monoclinic NdO(OH) (P21) by ML-r2SCAN+rVV10 => universal anisotropy index 0.4
La2YMg3In4CuAs2 (Cm) by ML-DFT (r2SCAN) => universal anisotropy index 0.20
Mg2Zr2Ti (I4/mmm) by ML-DFT (r2SCAN) => universal anisotropy index 1.3
orthorhombic barium magnesium tin fluoride (BaMgSn2F8) (P2221) by ML-r2SCAN+rVV10 => universal anisotropy index 0.9
HgTi4O8 (C2/m) by ML-r2SCAN+U => universal anisotropy index 8
triclinic C12H12MgP3O5 (P-1) by ML-r2SCAN+rVV10 => universal anisotropy index 4
tetragonal intermetallic MnHfRu2 (P4/mmm) by ML-DFT (r2SCAN) => universal anisotropy index 0.12
monoclinic titanium osmium carbide (Ti5OsC6) (C2/m) by ML-DFT (r2SCAN) => universal anisotropy index 0.03
MgRuIrAl (F-43m) by ML-DFT (r2SCAN) => universal anisotropy index 0.18
monoclinic ONi2Sn2 (C2/m) by ML-DFT (r2SCAN) => universal anisotropy index 0.8
tetragonal intermetallic Mg5Ir4Ni (P4/mmm) by ML-DFT (r2SCAN) => universal anisotropy index 0.7
trigonal dysprosium zirconium manganese sulfide (Dy2Zr2MnS6) (P-31m) by ML-DFT (r2SCAN) => universal anisotropy index 0.5
hexagonal lithium calcium holmium antimonide (Li4Ca3Ho2Sb9) (P6222) by ML-r2SCAN+rVV10 => universal anisotropy index 0.29
tetragonal intermetallic Sr2IrPt3Mg4 (P-4m2) by ML-DFT (r2SCAN) => universal anisotropy index 0.23
cubic ordered AlSb0.125As0.875 (F-43m) by ML-DFT (r2SCAN) => universal anisotropy index 0.5
monoclinic ordered Sr1.5Ca1.5ZnTe4 (Pm) by ML-r2SCAN+rVV10 => universal anisotropy index 0.5
rhombohedral Hf2SiC (R3m) by ML-DFT (r2SCAN) => universal anisotropy index 0.12
monoclinic GdB5O9 (P21/c) by ML-DFT (r2SCAN) => universal anisotropy index 1.2
hexagonal intermetallic LaMgPd (P-62m) by ML-DFT (r2SCAN) => universal anisotropy index 0.4
orthorhombic titanium iridium phosphide (TiIrP) (Pnma) by ML-DFT (r2SCAN) => universal anisotropy index 0.15
tetragonal titanium gallium carbide (Ti8GaC4) (I4/m) by ML-DFT (r2SCAN) => universal anisotropy index 2.1
tetragonal ordered Rh2ZnSn0.5Si0.5 (P4/mmm) by ML-DFT (r2SCAN) => universal anisotropy index 0.5
monoclinic Mn3VSi3Ru8 (C2/m) by ML-DFT (r2SCAN) => universal anisotropy index 0.16
tetragonal calcium magnesium sulfide (Ca3MgS4) (P4/mmm) by ML-r2SCAN+rVV10 => universal anisotropy index 0.18